Rough figures, taken from calculations and perturbed at random

Task: estimate the approximate HSE result for the Sr_{Zr}-Mg_{Zr} associate in m-zirconium dioxide.
Answer: binding energy (Mg_{Zr}²⁻ + Sr_{Zr}²⁻ ⇌ (Mg_{Zr}–Sr_{Zr})⁴⁻, positive means attraction) -0.46 eV

Q: What does approximate HSE give for the Fe_{Ga}-Ca_{Ga} associate in beta-gallium(III) oxide [C2/m, no. 12]?
A: The binding energy (neutral pair from neutral constituents, positive means attraction) is 0.93 eV.

Q: What does approximate HSE give for the Si_{C}-B_{C} associate in 4H-silicon carbide?
A: The binding energy (Fermi energy at the conduction band edge, positive means attraction) is 0.09 eV.

Q: What does approximate HSE give for the C_{N}-B_{Al} associate in w-aluminum nitride?
A: The binding energy (B_{Al}⁰ + C_{N}⁻ ⇌ (B_{Al}–C_{N})⁻, positive means attraction) is 0.85 eV.

Task: estimate the approximate HSE result for Al on Hf's site next to Ti on Hf's site in HfZrO4 [Pc] (an ordered alloy) (remark: Al_Hf–Ti_Hf can rearrange into a lower defect).
Answer: binding energy (Al_{Hf}⁻ + Ti_{Hf}²⁻ ⇌ (Al_{Hf}–Ti_{Hf})³⁻, positive means attraction) 0.06 eV

Q: What does approximate HSE give for the Zn_{Si}-Pt_{Si} associate in diamond cubic silicon [Fd-3m, no. 227]?
A: The binding energy (neutral pair from neutral constituents, positive means attraction) is 2.13 eV.

Task: estimate the approximate HSE result for the Sc_{Ti}-Al_{Ti} associate in tetragonal STO [I4/mcm, no. 140] (remark: sensitive to the host's soft mode; the perfect host can distort, which the reference lacks).
Answer: binding energy (Al_{Ti}⁻ + Sc_{Ti}⁻ ⇌ (Al_{Ti}–Sc_{Ti})²⁻, positive means attraction) -0.28 eV

Q: What does approximate HSE give for the Y_{Hf}-F_{O} associate in baddeleyite-type hafnia?
A: The binding energy (neutral pair from neutral constituents, positive means attraction) is 5.57 eV.

Task: estimate the approximate HSE result for the V_{O}-Ge_{Y} associate in cubic yttria [Ia-3, no. 206] (remark: some electrons of Ge_Y(-3) may be the host's own).
Answer: binding energy (Ge_{Y}³⁻ + V_{O}⁰ ⇌ (Ge_{Y}–V_{O})³⁻, positive means attraction) 2.1 eV

Task: estimate the approximate HSE result for the V_{Al}-N_{O} associate in theta-aluminum oxide (remark: N_O–v_Al(-4) may not be converged; N_O–v_Al can rearrange into a lower defect; v_Al(-3) may not be converged).
Answer: binding energy (N_{O}⁻ + V_{Al}³⁻ ⇌ (N_{O}–V_{Al})⁴⁻, positive means attraction) -1.2 eV

Q: What does approximate HSE give for the N_{O}-Ge_{La} associate in A-type lanthana (remark: Ge_La–N_O(+6) may not be converged; the host may rearrange around N_O(+5); N_O(+5) may not be converged)?
A: The binding energy (Ge_{La}⁺ + N_{O}⁵⁺ ⇌ (Ge_{La}–N_{O})⁶⁺, positive means attraction) is 0.83 eV.

Q: What does approximate HSE give for the P_{Ge}-Ga_{Si} associate in zinc-blende SiGe (ordered alloy)?
A: The binding energy (Ga_{Si}⁻ + P_{Ge}⁺ ⇌ (Ga_{Si}–P_{Ge})⁰, positive means attraction) is 0.79 eV.

Task: estimate the approximate HSE result for the Ti_{Mg}-Li_{Mg} associate in MgO (magnesium oxide) [Fm-3m, no. 225].
Answer: binding energy (Li_{Mg}⁻ + Ti_{Mg}⁺ ⇌ (Li_{Mg}–Ti_{Mg})⁰, positive means attraction) 0.48 eV

Q: What does approximate HSE give for the H_{i}-Na_{Cu} associate in Cu2O (copper(I) oxide) [Pn-3m, no. 224]?
A: The binding energy (Na_{Cu}⁰ + H_{i}⁰ ⇌ (Na_{Cu}–H_{i})⁰, positive means attraction) is 0.02 eV.

Task: estimate the approximate HSE result for In on Ga's site next to interstitial Ga in wurtzite GaN [P63mc].
Answer: binding energy (neutral pair from neutral constituents, positive means attraction) 0.59 eV

Q: What does approximate HSE give for the N_{O}-F_{O} associate in cubic scandia [Ia-3, no. 206]?
A: The binding energy (F_{O}⁰ + N_{O}⁻ ⇌ (F_{O}–N_{O})⁻, positive means attraction) is 0.16 eV.

Q: What does approximate HSE give for the P_{Si}-O_{N} associate in β-silicon nitride?
A: The binding energy (O_{N}⁺ + P_{Si}⁺ ⇌ (O_{N}–P_{Si})²⁺, positive means attraction) is -1.34 eV.

Q: What does approximate HSE give for the Zr_{Si}-N_{O} associate in low quartz (silica)?
A: The binding energy (N_{O}⁺ + Zr_{Si}⁰ ⇌ (N_{O}–Zr_{Si})⁺, positive means attraction) is -0.03 eV.

Task: estimate the approximate HSE result for the O_{N}-Be_{B} associate in h-boron nitride [P6_3/mmc, no. 194].
Answer: binding energy (neutral pair from neutral constituents, positive means attraction) 6.28 eV

Q: What does approximate HSE give for the P_{Si}-P_{Si} associate in sinoite (disilicon dinitride oxide)?
A: The binding energy (Fermi energy at mid-gap, positive means attraction) is -0.57 eV.

Task: estimate the approximate HSE result for F on O's site next to interstitial H in HfSiO4 [I41/amd].
Answer: binding energy (Fermi energy at mid-gap, positive means attraction) -0.54 eV

Q: What does approximate HSE give for the In_{Sn}-In_{Sn} associate in α-tin monoxide [P4/nmm, no. 129]?
A: The binding energy (neutral pair from neutral constituents, positive means attraction) is 0.85 eV.

Task: estimate the approximate HSE result for the Zn_{Sn}-Zn_{Sn} associate in tetragonal rutile tin dioxide (remark: the host may rearrange around Zn_Sn–Zn_Sn(-1)).
Answer: binding energy (Fermi energy at mid-gap, positive means attraction) 0.94 eV

Q: What does approximate HSE give for the Ga_{As}-C_{As} associate in ZB gallium arsenide?
A: The binding energy (C_{As}⁻ + Ga_{As}⁰ ⇌ (C_{As}–Ga_{As})⁻, positive means attraction) is 0.35 eV.